However they are worded, all statements below give machine-learned estimates of the named method's results, not calculations or measurements. Some random noise has been added.

With the surrogate r2SCAN functional, the segregation energy (final minus initial energy as the dopant leaves the semiconductor interior for the best interface site) for a substitutional C atom at the V3Si/Ge(001) interface (remark: an idealized interface) works out to -1.9 eV.
Turning to Sc5Sn3 on Si(001) with P at a site normally held by Si at the interface (remark: an idealized interface), the surrogate r2SCAN segregation energy (best interface site versus semiconductor bulk, negative values favour pile-up) amounts to about -2.01 eV.
In the case of the Sb_Si substitutional defect sitting between the Pd5B2 (relaxed from COD 1525620) film and the Si(001) surface (remark: an idealized interface), the segregation energy per atom (most stable interface position minus a position inside the semiconductor) from surrogate r2SCAN is -0.8 eV.
The surrogate r2SCAN result for the segregation energy (negative when the best interface site is more stable than a site inside the semiconductor) of an interface between CaGe2 and Si(111) containing Co at an interstitial site (remark: an idealized interface) is -1.31 eV.
Surrogate r2SCAN | P on the Ge sublattice sitting between the amorphous Lu2O3 film and the Ge(001) surface (remark: an idealized interface; a learned potential made the glass) | bulk-to-interface transfer energy (dopant energy at the best interface site minus that in the semiconductor) | about -0.39 eV
Checked the surrogate r2SCAN energy of segregation (dopant at the optimal interface site minus dopant in the semiconductor) for the Ga-on-Si substitution at the CaGe/Si(001) interface (remark: an idealized interface) and got -0.6 eV.
